Neural-network predictions for real and hypothetical materials.

| crystal | space group | method | remark | estimated E_g [eV] |
|---|---|---|---|---|
| orthorhombic Ca5La2Sb2H10 | No. 71 | ML-hybrid DFT (HSE06) | - | 1.0 |
| monoclinic CsAu(IO3)4 | No. 5 | ML-hybrid DFT (HSE06) | - | 3.7 |
| rhombohedral V2MoCo9 | No. 160 | ML-hybrid DFT (HSE06) | - | 0.0 |
| Sn2Ge2PO8 | C2/m | ML-hybrid DFT (HSE06) | - | 2.7 |
| NiMn2O6 | C2/m | ML-hybrid DFT (HSE06) | - | 2.6 |
| tetragonal Dy2ZnTe | No. 141 | ML-hybrid DFT (HSE06) | 4f levels left out | 0.0 |
| monoclinic Cd6SiTe4IrS3 | No. 9 | ML-hybrid DFT (HSE06) | - | 0.7 |
| monoclinic CaGa2TeS3 | No. 10 | ML-hybrid DFT (HSE06) | - | 2.3 |